# Values estimated by a neural network for real and hypothetical materials

crystal & space group & case & functional & remark & result \\
\hline
Si(001) contacted by VRh, with Hf segregation & - & - & ML-DFT (r2SCAN) & - & interface energy -0.47 J/m² \\
PtScPd6 & P4/mmm & - & ML-DFT (r2SCAN) & - & plasma frequency 4.30 eV \\
amorphous Al₀.₅₂In₀.₄₂Nb₀.₀₆O₁.₅₆ & - & - & ML-r2SCAN+rVV10 & a learned potential made the glass & elastic modulus (E) 125 GPa \\
As₄GeSnZn₂ & I4̄, No. 82 & (210) surface, from the bulk band edges & ML-hybrid DFT (HSE06) & - & VBM depth below vacuum 5.14 eV \\
GeH₆C₇N₆ & C2/c, No. 15 & - & ML-hybrid DFT (HSE06) & - & predicted VBM–CBM gap 5.62 eV \\
Li4Ag4SeBr3Cl3 & P-1 & - & ML-hybrid DFT (HSE06) & - & predicted VBM–CBM gap 2.87 eV \\
WS₂ monolayer in contact with IrTe₂ & - & - & ML-r2SCAN+rVV10 with HSE06 band edges & this method failed a lab check & Schottky barrier height for electrons 1.10 eV \\
As₄Ba₂PdPt₃ & P4̄m2, No. 115 & - & ML-DFT (r2SCAN) & - & modulus of elasticity in shear 37.2 GPa \\
amorphous Sb₀.₁₃Te₀.₂₃S₀.₆₄ & - & - & ML-r2SCAN with HSE06's shift & a learned potential made the glass; this method failed a lab check & predicted Tauc band gap 1.10 eV \\
Cr₃Ga₃Rb & P6₃/m, No. 176 & (213̄0) surface & ML-r2SCAN+rVV10 & - & surface energy σ 0.80 J/m² \\
AgSSeY & R3̄m, No. 166 & - & ML-r2SCAN and r2SCAN+rVV10 & - & static relative permittivity 15.8 \\
amorphous Bi66Ta34 oxide & - & - & ML-r2SCAN+rVV10 & a learned potential made the glass & formation energy relative to the pure elements -2.07 eV atom⁻¹ \\